Q: What does ML-DFT (r2SCAN) give for Er$_3$YS$_6$ (#82)?
A: The maximum ω$_{LO}$(Γ) is 342 cm⁻¹.

Q: What does ML-hybrid DFT (HSE06) give for Tc$_2$RbF$_{11}$ (#72)?
A: The α$_{el}$ is 17.0 Å³ per formula unit.